{"formula": "interface of Ga0.4375Al0.5625Sb with InAs, (110) orientation, at the in-plane lattice constant of In0.75Al0.25As", "xc": "ML-HSE06 + spin-orbit coupling", "remark": "this method failed a lab check", "valence band offset ΔEv (positive if lower in InAs) [eV]": 0.46}
{"formula": "interface of AlP0.4375As0.5625 with AlP0.3125As0.6875, (001) orientation, at the in-plane lattice constant of GaAs", "xc": "ML-HSE06 + spin-orbit coupling", "remark": "this method failed a lab check", "valence band offset ΔEv (positive if lower in AlAs0.6875P0.3125) [eV]": -0.04}
{"formula": "interface of Cd0.625Hg0.375Te with CdTe0.625S0.375, (001) orientation, at the in-plane lattice constant of CdTe", "xc": "ML-HSE06 + spin-orbit coupling", "remark": "this method failed a lab check", "valence band offset ΔEv (positive if lower in CdS0.375Te0.625) [eV]": 0.28}
{"formula": "GaAs/Al0.875Ga0.125As0.125P0.875 on GaAs(001)", "xc": "ML-HSE06 + spin-orbit coupling", "remark": "this method failed a lab check", "valence band offset ΔEv (positive if lower in Al0.875Ga0.125As0.125P0.875) [eV]": 0.78}
{"formula": "interface of GaSb with In0.1875Al0.8125As0.875Sb0.125, (001) orientation, at the in-plane lattice constant of InP", "xc": "ML-HSE06 + spin-orbit coupling", "remark": "this method failed a lab check", "valence band offset ΔEv (positive if lower in In0.1875Al0.8125As0.875Sb0.125) [eV]": 1.10}
{"formula": "interface of Ga0.6875In0.3125Sb with Al0.8125In0.1875Sb, (001) orientation, at the in-plane lattice constant of In0.125Al0.875Sb", "xc": "ML-HSE06 + spin-orbit coupling", "remark": "this method failed a lab check", "valence band offset ΔEv (positive if lower in In0.1875Al0.8125Sb) [eV]": 0.39}
{"formula": "interface of InP0.5As0.5 with In0.125Ga0.875As0.125Sb0.875, (001) orientation, at the in-plane lattice constant of GaAs0.75Sb0.25", "xc": "ML-HSE06 + spin-orbit coupling", "remark": "this method failed a lab check", "valence band offset ΔEv (positive if lower in In0.125Ga0.875As0.125Sb0.875) [eV]": -0.96}
{"formula": "interface of Hg0.3125Zn0.6875Se0.375Te0.625 with Mg0.625Zn0.375Te, (001) orientation, at the in-plane lattice constant of Hg0.4375Cd0.5625Te", "xc": "ML-HSE06 + spin-orbit coupling", "remark": "this method failed a lab check", "valence band offset ΔEv (positive if lower in Zn0.375Mg0.625Te) [eV]": 0.55}